Task: estimate the ML-r2SCAN result for In4Ga2As [Cmmm].
Answer: lightness (L*) 89.9

Q: What does ML-r2SCAN give for Zr₆In₅Ni [Immm]?
A: The crystal density is 7.75 g/cm³.

Q: What does ML-r²SCAN+U give for NiSnF₆ [R3̄]?
A: The theoretical minimum κL is 0.91 W/(m·K).

Task: estimate the ML-r2SCAN result for Sc₂IrAl₃ [P6₃/mmc].
Answer: absorptance averaged over the solar spectrum in the opaque limit 45.5 %

Q: What does ML-r²SCAN+rVV10 shifted to the HSE06 gap give for CaPb2Se3 [Immm]?
A: The double refraction for 589 nm light is 0.73.

Q: What does ML-r²SCAN+rVV10 and r²SCAN give for Mg₂ZnSe₂S [P2₁]?
A: The frequency ω of the strongest infrared-active mode is 312 cm⁻¹.

Task: estimate the ML-r2SCAN result for RuAu₂ [I4/mmm].
Answer: root-mean-square Fermi velocity 4.96 ×10⁵ m/s

Q: What does ML-r2SCAN give for Sc12Zn3Ga14Ag8 [P-4]?
A: The root-mean-square Fermi velocity is 3.38 ×10⁵ m/s.